These calculated values have been blurred a little, so none is exact.

The approximate r2SCAN number for the E_mig for 3D diffusion of Ga migration by the vacancy mechanism in TaC (Fm-3m, rock-salt, on Ta's site, paired with a vacancy of Ta) (remark: The lowest form has the vacancy as far from the guest as the definition allows, so they may repel, and be kept together only by the definition) is 4.90 eV.
The predicted energy barrier for migration within the (0 0 1) plane for chromium diffusing interstitially in 4H-SiC (neutral) (remark: At the highest saddle the closed shell isn't the lowest electronic state; If the spin changes on the way, to 2 unpaired electrons, the barrier in r2SCAN in the smaller cell could be as low as 3.01 eV; If the spin changes on the way, to 4 unpaired electrons, the barrier in r2SCAN could be as low as 2.60 eV; If the spin changes on the way, to 4 unpaired electrons, the barrier in HSE06 could be as low as 2.50 eV), using approximate r2SCAN, is about 3.0 eV.
The approximate HSE06 result for the E_mig for 3D diffusion of zinc diffusing interstitially in cuprite Cu2O (neutral) is about 0.5 eV.
The approximate r2SCAN number for the ΔEm ([0 0 1] direction) of copper diffusing interstitially in rutile GeO2 (+1 charge state) is about 0.0 eV.
Question: For hydrogen diffusing interstitially in bixbyite Y2O3 (-1 charge state) (remark: The lowest form's or the saddle's largest moves, in the smaller cell and then in HSE06, add up to over 0.8 Å, so HSE06's value is less sure), what is the E_mig for 3D diffusion in approximate HSE06? Answer: about 1.78 eV.
Approximate HSE06 puts the E_mig for 3D diffusion for chlorine diffusing interstitially in AlN (+1 charge state) at 1.1 eV.
Next is iron diffusing interstitially in polar orthorhombic HfO2 (+3 charge state, unpaired electrons: 1) (remark: If the spin changes on the way, to 5 unpaired electrons, the barrier in r2SCAN could be as low as 2.20 eV; If the spin changes on the way, to 5 unpaired electrons, the barrier in HSE06 could be as low as 2.04 eV; If the spin changes on the way, to 3 unpaired electrons, the barrier in r2SCAN in the smaller cell could be as low as 2.30 eV), where approximate r2SCAN puts the ΔEm ([0 0 1] direction) at 3.40 eV.
The approximate HSE06 prediction for the E_mig for 3D diffusion of gold diffusing interstitially in MgO (-1 charge state) is about 0.97 eV.
System: indium diffusing interstitially in anatase TiO2 (+3 charge state); functional: approximate r2SCAN; E_mig for 3D diffusion: about 0.48 eV.
In the case of Sb migration by the interstitial mechanism in BeO (P63mc, wurtzite, charge -1), the energy barrier for migration within the (0 0 1) plane from approximate r2SCAN is about 0.44 eV.
Going by approximate r2SCAN, the ΔEm ([0 1 0] direction) for oxygen-vacancy-assisted migration of oxygen-site nitrogen in β-Ga2O3 (+1 charge state) should be 1.90 eV.
Entry for magnesium diffusing interstitially in zinc blende BN (+2 charge state): approximate HSE06 E_mig for 3D diffusion = 1.77 eV.
